These calculated values have been blurred a little, so none is exact.

The entry for the In0.5Al0.5P/In0.5Ga0.5P(001) heterojunction with an interfacial H interstitial (1.55×10¹⁴ per cm²) records the approximate hybrid DFT (HSE06) change in band lineup (In0.5Al0.5P minus In0.5Ga0.5P) as -0.02 eV.
The change in the band-edge discontinuities (Ge side minus Si side) for a substitutional C impurity (Ge or Si site) at the Ge-on-Si(110) interface (1.59×10¹⁴ per cm²), according to approximate hybrid DFT (HSE06), is -0.01 eV.
Note on the B-on-Ga or B-on-In substitutional defect at the interface of In0.5Ga0.5P on (001) GaAs (1.56×10¹⁴ per cm²): change in band lineup (In0.5Ga0.5P minus GaAs) with approximate DFT (r2SCAN) is about 0.03 eV.
Within approximate DFT (r2SCAN), the band line-up shift (Si0.5Ge0.5 minus Si) for an interfacial C_Ge or C_Si defect in the Si0.5Ge0.5/Si(110) heterostructure (0.6×10¹⁴ per cm²) (remark: the alloy is an ordered stand-in) comes to about -0.01 eV.
Our approximate DFT (r2SCAN) estimate of the change in band lineup (Al0.25Ga0.75N minus GaN) for the Al0.25Ga0.75N/GaN(0001) heterojunction with an interfacial Cl interstitial (2.85×10¹⁴ per cm²) (remark: a nearly equal site gives another shift) is 1.1 eV.
Next is interfacial As-site P in the In0.5Al0.5As/In0.5Ga0.5As(001) heterostructure (0.72×10¹⁴ per cm²), where approximate DFT (r2SCAN) puts the change in band lineup (In0.5Al0.5As minus In0.5Ga0.5As) at -0.01 eV.
If approximate hybrid DFT (HSE06) is used for an interfacial C_Ge or C_Si defect in the Si0.5Ge0.5/Si(110) heterostructure (1.19×10¹⁴ per cm²) (remark: the alloy is an ordered stand-in), the resulting band line-up shift (Si0.5Ge0.5 minus Si) is about 0.0 eV.
System: the N-on-As or N-on-P substitutional defect at the interface of In0.5Al0.5As on (001) InP (0.72×10¹⁴ per cm²); functional: approximate DFT (r2SCAN); change in band lineup (In0.5Al0.5As minus InP): about 0.0 eV.
